Within ML-r2SCAN+rVV10, the interface between La (001) and CuAl2-type W$_2$B (101) (remark: this method failed a lab check) is found to have a work of separation (WoS) of 3.33 J/m².
NaInH$_4$ (I4$_1$/amd) was studied in ML-r²SCAN, where its enthalpy of formation equals -0.03 eV per atom.
MgInAlTe$_4$ (I$\bar{4}$) was studied in ML-r2SCAN and r2SCAN+rVV10, where its electronic part of the relative permittivity (ε$_{el}$) equals 7.06.
Within ML-r2SCAN+rVV10, the (001) facet of AgCdGaS$_3$ (C222) is found to have a γ$_{surf}$ of 0.60 J/m².
the a-Sc$_2$O$_3$–Si$_3$Ge interface was studied in ML-r2SCAN with hybrid band edges (remark: a learned potential made the glass; this method failed a lab check), where its conduction band discontinuity (Sc$_2$O$_3$ relative to Si$_3$Ge) equals 1.81 eV.
Cd$_2$CoSbO$_6$ (Fm$\bar{3}$m) was studied in ML-HSE06, where its predicted band gap E$_g$ equals 2.92 eV.
Within ML-r²SCAN, ZnVO$_4$ (I$\bar{4}$) is found to have an effective mass of a hole (m*$_h$) of 8.4 m_0.
Rh(001) on Sc2O3(110) (bixbyite structure) was studied in ML-r2SCAN+rVV10 with HSE06 band edges, where its Φ$_{Bn}$ equals 2.64 eV.
Ca$_5$Si$_3$/β-Ga$_2$O$_3$ (100) was studied in ML-r2SCAN with HSE06 band edges (remark: this method failed a lab check), where its Φ$_{Bn}$ equals 0.11 eV.
the β-Ga$_2$O$_3$/β-Al$_{1.5}$Ga$_{0.5}$O$_3$ interface, pseudomorphic on β-Al$_{0.25}$In$_{0.25}$Ga$_{1.5}$O$_3$(010) was studied in an ML model of a dielectric-dependent hybrid + spin-orbit coupling (remark: this method failed a lab check), where its conduction-band offset (β-Al$_{1.5}$Ga$_{0.5}$O$_3$ minus β-Ga$_2$O$_3$) equals 1.42 eV.
KGeBr$_3$ (potassium germanium bromide) (R3m) was studied in ML-r2SCAN and r2SCAN+rVV10, where its static ε$_r$ equals 16.3.
rhombohedral InSe (0001) on top of cubic RuSi (110) was studied in ML-r2SCAN+rVV10 with HSE06 band edges, where its valence-band offset (InSe minus RuSi) equals -0.53 eV.
The (110) facet of cubic antiperovskite Ca$_3$PN was studied in ML-r2SCAN+rVV10, where its γ$_{surf}$ equals 1.09 J/m².
The (001) facet of TaAu$_2$ (Cmcm) was studied in ML-r2SCAN+rVV10, where its electron work function equals 4.96 eV.
a L12 NbRh$_3$ (111) contact on anti-bixbyite Mg$_3$P$_2$ (110) was studied in ML-r2SCAN+rVV10 with HSE06 band edges (remark: this method failed a lab check), where its Φ$_{Bn}$ equals 0.36 eV.
Within ML-r²SCAN, MgGaPS (Pmn2$_1$) (temperature: 300) is found to have an isotopically pure average lattice thermal conductivity at 300 K (r2SCAN, BTE) of 25.5 W m⁻¹ K⁻¹.
Within ML-HSE06 + spin-orbit coupling, the InAs$_{0.25}$P$_{0.75}$/Zn$_{0.3125}$Mg$_{0.6875}$Te interface, pseudomorphic on ZnTe(001) (remark: this method failed a lab check) is found to have a conduction-band offset (Zn$_{0.3125}$Mg$_{0.6875}$Te minus InAs$_{0.25}$P$_{0.75}$) of 1.42 eV.
Within ML-r²SCAN, Y$_2$IrO$_6$ (P2$_1$2$_1$2$_1$) is found to have a modulus of rigidity (G) of 56 GPa.
K$_2$SrCeO$_4$ (P2/m) was studied in ML-HSE06, where its predicted band gap E$_g$ equals 4.08 eV.
The (01$\bar{1}$) facet of C$_{24}$H$_{18}$N$_4$ (P$\bar{1}$) was studied in ML-r²SCAN, where its ionization potential (IP) equals 5.17 eV.
Within ML-r2SCAN+rVV10, SbSc$_2$Te$_4$ (Pnma) is found to have an incompressibility of 43.7 GPa.
CaPoO$_3$ (R$\bar{3}$) was studied in ML-r²SCAN, where its enthalpy of formation equals -1.96 eV per atom.
The (01$\bar{1}$2) facet of La$_2$Sc$_3$Ti$_6$Cd$_3$Au$_4$ (R3m) was studied in ML-r²SCAN, where its electron work function equals 3.45 eV.
Within ML-r²SCAN, the (001) surface of LiIn2Ga4Co2Cu3N6 (P1) (from the bulk band edges) is found to have an ionization potential (IP) of 4.00 eV.
The (10-1) surface of Ge3WN6 (P21/m) was studied in ML-r²SCAN, where its ionization potential (IP) equals 5.72 eV.
Within ML-HSE06 + spin-orbit coupling, the Si$_{0.78125}$Ge$_{0.125}$Sn$_{0.09375}$/Si$_{0.21875}$Ge$_{0.78125}$ interface, pseudomorphic on GaSb(110) (remark: this method failed a lab check) is found to have a valence-band offset (Si$_{0.78125}$Ge$_{0.125}$Sn$_{0.09375}$ minus Si$_{0.21875}$Ge$_{0.78125}$) of -0.22 eV.
Si on B's site in Be2BAsSeS (P3m1) was studied in ML-r2SCAN+rVV10 with HSE06 band edges (remark: further charges may be stable), where its transition level ε(0/-) measured from the VBM equals 2.16 eV.
Within ML-r2SCAN with HSE06's shift, (ZrO$_2$)$_{0.817}$(Ga$_2$O$_3$)$_{0.107}$(Ta$_2$O$_5$)$_{0.077}$ glass (remark: a learned potential made the glass; this method failed a lab check) is found to have a predicted optical band gap E$_g$ from the Tauc plot of 4.99 eV.
Within ML-r2SCAN+rVV10, (Lu$_2$O$_3$)$_{0.55}$(ZrO$_2$)$_{0.45}$ glass (remark: a learned potential made the glass) is found to have a ΔE$_{form}$ of -3.73 eV per atom.
Within ML-r2SCAN with HSE06 band edges, Zr$_6$FeAl$_2$/6H-SiC (000$\bar{1}$) (remark: this method failed a lab check) is found to have a Φ$_{Bn}$ of 1.07 eV.
Within ML-r2SCAN+rVV10, amorphous Sn74Sr18In8 oxide (remark: a learned potential made the glass) is found to have a ΔE$_{form}$ of -1.95 eV per atom.
an AlSi$_3$/a-ZrO$_2$ gate stack, with 2 O/nm² at the interface was studied in ML-r²SCAN (remark: a learned potential made the glass; this method failed a lab check), where its EWF equals 3.66 eV.